ML estimates for possibly hypothetical materials.

amorphous Ge37Si24S39 by ML-HSE06 (remark: a learned potential made the glass) → estimated bandgap energy with band tails omitted 1.95 eV
amorphous 48MgO-45SiO2-7SrO (mol%) by ML-HSE06 (remark: a learned potential made the glass) → estimated bandgap with tail states 5.36 eV
amorphous Ge22As12Se30Te36 by ML-HSE06 (remark: a learned potential made the glass) → estimated bandgap energy with band tails omitted 1.63 eV
amorphous Si75Y25 oxide by ML-HSE06 (remark: a learned potential made the glass) → estimated bandgap with tail states 5.89 eV